Learned estimates of DFT results for real and hypothetical materials (not simulated directly)

cubic Pt₂Sc₂O₇ (platinum scandium oxide) [Fd-3m] was studied in ML-HSE06, where its electronic permittivity equals 6.00.